{"formula": "S6SrUZr(11-20) surface", "sg": "#163", "xc": "ML-r2SCAN+rVV10", "surface energy [J/m2]": 0.5}
{"formula": "GeIn2Se", "sg": "#122", "xc": "ML-r2SCAN+rVV10, quasi-harmonic to first order", "mean linear thermal expansion at 300 K by r2SCAN [10⁻⁶/K]": 7}
{"formula": "K4Na2TiWO8", "sg": "P-1", "xc": "ML-DFT-r2SCAN", "remark": "without LO-TO splitting", "highest zone-center phonon [cm-1]": 858}
{"formula": "CuPd2F6", "sg": "P21/c", "xc": "ML-DFT-r2SCAN", "electron effective mass [m_e]": 11}